According to ML-HSE, Nb on Zr's site in Ba2ZrTiO6 in Fm-3m (remark: further charges may be stable) has a (1+/0) level relative to the valence band maximum of 3.59 eV.
According to ML-DD-RSH-CAM, an O vacancy (V_O) in BaZnAs2O5 in Cmcm (remark: further charges may be stable) has a (1+/0) level relative to the valence band maximum of 2.86 eV.
According to ML-DD-RSH-CAM, H vacancy in Rb8Mg6BeH22 in Pcca (remark: further charges may be stable) has a (1+/0) level relative to the valence band maximum of 3.68 eV.
At the ML-HSE level, a substitutional Er impurity at the Zn site (Er_Zn) in Mg2HgZnSe4 in I-42m (remark: further charges may be stable; 4f levels left out) shows a (1+/0) level relative to the valence band maximum of 2.14 eV.
At the ML-r²SCAN level, a substitutional N impurity at the C site (N_C) in SiC in P6_3mc (remark: further charges may be stable) shows a (1+/0) level relative to the valence band maximum of 2.88 eV.
At the ML-DD-RSH-CAM level, a substitutional Cl impurity at the Te site (Cl_Te) in Pr2O2Te in I4/mmm (remark: further charges may be stable; 4f levels left out) shows a (1+/0) level relative to the valence band maximum of 2.60 eV.
According to ML-DD-RSH-CAM, an interstitial H atom (H_i) in LuMnPO in Pmc2_1 (remark: further charges may be stable) has a (1+/0) level relative to the valence band maximum of 0.71 eV.
According to ML-r2SCAN with HSE06 band edges, a substitutional N impurity at the S site (N_S) in cooperite (PtS) (remark: further charges may be stable) has a (1+/0) level relative to the valence band maximum of 0.16 eV.
According to ML-HSE, a substitutional Sn impurity at the In site (Sn_In) in InSc3N4 in Pmn2_1 (remark: further charges may be stable) has a (1+/0) level relative to the valence band maximum of 2.88 eV.
According to ML-DD-RSH-CAM, an O vacancy (V_O) in CaGe2O5 in Cmcm (remark: further charges may be stable) has a (1+/0) level relative to the valence band maximum of 4.83 eV.
According to ML-DD-RSH-CAM, a substitutional In impurity at the Cd site (In_Cd) in HgCd2O3 in R-3m (remark: further charges may be stable) has a (1+/0) level relative to the valence band maximum of 2.03 eV.
According to ML-HSE, a substitutional Co impurity at the S site (Co_S) in Ca5SeS4 in C2/m (remark: further charges may be stable) has a (1+/0) level relative to the valence band maximum of 1.31 eV.